crystal; functional; remark; formation energy [eV atom⁻¹]
Sc-Si-O glass (cation ratio Sc:Si = 62:38); ML-DFT-r2SCAN; a learned potential made the glass; -3.36
Al-Ta-Si-Mg-O glass (cation ratio Al:Ta:Si:Mg = 34:29:27:10); ML-DFT-r2SCAN; a learned potential made the glass; -2.99
amorphous Si69Al22Y9 oxide; ML-DFT-r2SCAN; a learned potential made the glass; -3.03
Si-La-O glass (cation ratio Si:La = 63:37); ML-DFT-r2SCAN; a learned potential made the glass; -3.24
germanium-silicon-arsenic-selenium glass (7 at.% Ge, 19 at.% Si, 34 at.% As and 40 at.% Se); ML-r2SCAN+D3; a learned potential made the glass; -0.13
Ta-Si-La-O glass (cation ratio Ta:Si:La = 38:31:31); ML-DFT-r2SCAN; a learned potential made the glass; -3.22
Si-Al-Mg-La-O glass (cation ratio Si:Al:Mg:La = 61:16:12:11); ML-DFT-r2SCAN; a learned potential made the glass; -3.05
Si34.8Mg3.4O38.9N22.8 glass; ML-DFT-r2SCAN; a learned potential made the glass; -2.12